According to ML-r²SCAN, HfAg₃F₇ (Cm, no. 8) has a hole mass of 13.8 m_e.
According to ML-r2SCAN+rVV10, MoAs₁₆Se₂S₁₇ (P6₃/mmc, no. 194) has a hole mass of 3.16 m_e.
At the ML-HSE06 with spin-orbit coupling where it matters, averaged at 300 K, over all directions level, AgCd2GaS4 (Cm) shows an average hole effective mass (HSE06) of 0.80 m_e.
At the ML-r²SCAN level, W₃Tm₂O₁₂ (Pbcn, no. 60) shows a hole mass of 10.0 m_e.
According to ML-r2SCAN+rVV10, HgAgCdCs₃Cl₈ (P3̄m1, no. 164) has a hole mass of 1.08 m_e.
At the ML-r²SCAN level, Ti₂ZnCaO₆ (R3, no. 146) shows a hole mass of 3.8 m_e.
At the ML-r2SCAN+U+rVV10 level, CsMnRhCl6 (P312) shows a hole mass of 14.4 m_e.
According to ML-r2SCAN+rVV10, HgCs₂SeI₆ (I4/mmm, no. 139) has a hole mass of 0.54 m_e.
According to ML-r2SCAN+rVV10, Sr2MnCeSe5 (P21) has a hole mass of 4.1 m_e.
At the ML-r2SCAN+rVV10 level, C₂₂H₂₄N₆O₁₂Zn₂ (P1̄, no. 2) shows a hole mass of 12.6 m_e.
At the ML-HSE06 with spin-orbit coupling where it matters, averaged at 300 K, over all directions level, Mg₃AsN (Imma, no. 74) shows an average hole effective mass (HSE06) of 0.52 m_e.
According to ML-r2SCAN+rVV10, C9H9Cl2RuO (P-1) has a hole mass of 17.6 m_e.
At the ML-r²SCAN level, SrCa2MoO6 (P21/c) shows a hole mass of 6.4 m_e.
According to ML-r²SCAN, RbCsSi₂Te₄ (Fmm2, no. 42) has a hole mass of 2.02 m_e.
At the ML-r²SCAN level, Ca₃P₃N₇ (P2/c, no. 13) shows a hole mass of 1.76 m_e.
According to ML-r2SCAN+U+rVV10, GaIn₃Fe₂O₉ (Cmcm, no. 63) has a hole mass of 2.71 m_e.